1. CaZn$_2$Re$_6$O$_{24}$ (space group P4$_2$/m, #84): ML-HSE06 hybrid DFT predicted band gap 5.18 eV